A fitted model's guesses (not calculations).

When Mg2Co2I (P63/mmc, No. 194) is calculated with ML-DFT (r2SCAN), the predicted band-gap energy is 0.0 eV.

We ran ML-hybrid DFT (HSE06) on glassy Ga35.6Sr10.6O33.3N20.4 (remark: a learned potential made the glass) and found that its predicted electronic gap counting tail states is 3.1 eV.

We ran ML-DFT (r2SCAN) on a ZnMo gate on SiO2 (remark: a learned potential made the glass) and found that its work of separation with slabs frozen at the interface geometry is 0.4 J/m^2.

When Ibam SiSe2(010) on P21 Te2O5(100) is calculated with ML-r²SCAN+rVV10 with HSE06 band edges, the valence-band offset (film minus the substrate) is 2.2 eV.

We ran ML-DFT (r2SCAN) on a neutral vacant Ca site in Ba2Ca2Au3 (Cmcm, No. 63) (Ca-rich growth conditions) and found that its ΔE_f is 1.4 eV.

When amorphous As76Th14Ti10 oxide is calculated with an ML model of a learned potential, the density is 4.0 g cm⁻³.

We ran ML-r²SCAN+rVV10 on the interface between K(110) and B-terminated ScB2(11−21) (remark: this method failed a lab check) and found that its ideal work of separation (W_sep) is 1.4 J/m^2.

We ran ML-DFT (r2SCAN) on amorphous Si53Al42La5 oxide (remark: a learned potential made the glass) and found that its predicted electronic gap counting tail states is 4.3 eV.

When L12-ordered CuAu3(111)/orthorhombic NdRhO3(011) is calculated with ML-r²SCAN+rVV10 (remark: this method failed a lab check), the separation work is 1.6 J/m^2.

When a Pb5Se6(100) slab (C2/m, No. 12) is calculated with ML-DFT (r2SCAN), the surface energy per unit area is 0.2 J/m^2.

We ran an ML model of a dielectric-dependent hybrid+SOC on the junction between Bi0.5La0.5ScO3 and KTaO3 grown on BaGeO3(001) (remark: this method failed a lab check) and found that its valence-band offset (first layer minus the second layer) is 1.2 eV.

We ran ML-DFT (r2SCAN) on Cs5GeSb4 (P-1, No. 2) and found that its bulk modulus B is 12 GPa.

We ran ML-r²SCAN with HSE06 band edges on a F substitutional on O in LiTaO2 (P63/mmc, No. 194) (remark: further charges may be stable) and found that its ε(0/+) − E_v is 1.4 eV.

We ran ML-DFT (r2SCAN) on chromium orthoniobate (I41md, No. 109) and found that its ion-clamped dielectric constant is 6.2.

When C11H14N2O (C2/c, No. 15) is calculated with ML-hybrid DFT (HSE06), the predicted band-gap energy is 4.3 eV.

When a neutral Rh vacancy in Li2RhAl (F-43m) (Rh-rich) is calculated with ML-DFT (r2SCAN), the ΔE_f is 1.9 eV.